Learned estimates of DFT results for possibly hypothetical materials (not first-principles results):

According to ML-r2SCAN, LaY [R-3m] has a ΔHf of 0.0 eV/atom.

At the ML-r²SCAN+rVV10 level, amorphous In0.63Sn0.2La0.17O1.6 (remark: a learned potential made the glass) shows a Young's modulus of elasticity of 103 GPa.

According to ML-r²SCAN+rVV10 with HSE06 band edges, a NaCl-type ThP(100)/hexagonal CdSe(10-10) stack (remark: this method failed a lab check) has a barrier height ΦBn of -0.2 eV.

At the ML-r2SCAN level, the CdTe(110)–Cr3Si interface shows an energy per unit interface area of 2.2 J/m².

According to ML-r2SCAN, Zr2NbCo3Si3 [Amm2] has a shear modulus of 108 GPa.

At the ML-r²SCAN with HSE06's shift level, amorphous Hf0.36La0.29Ga0.22Ti0.13O1.75 (remark: a learned potential made the glass; this method failed a lab check) shows an estimated band gap energy by the Tauc method of 4.6 eV.

At the ML-HSE06 level, a neutral O vacancy in K3NO4 [Pnma] (O-rich) shows an E_f of 2.5 eV.

According to ML-r²SCAN+U, Li24Ca6Pu3Mn5O32 [P2_1] has an effective hole mass of 21 m_e.

At the ML-r²SCAN+U level, PdPtF4 [P-1] (remark: without LO-TO splitting) shows a highest Γ-point phonon frequency of 530 cm-1.

At the ML-HSE06 + spin-orbit coupling level, an In0.375Ga0.625As0.3125Sb0.6875/AlAs heterostructure, pseudomorphic on GaAs(001) (remark: this method failed a lab check) shows a barrier height for holes going from In0.375Ga0.625As0.3125Sb0.6875 to AlAs of 1.6 eV.

At the ML-r²SCAN+U level, MgGaMnO4 [P1] shows a conduction-band effective mass of 2.4 m_e.

At the ML-r2SCAN level, the Ir(Sr) alloy at 900 K shows a grain boundary segregation free energy of -2.3 eV.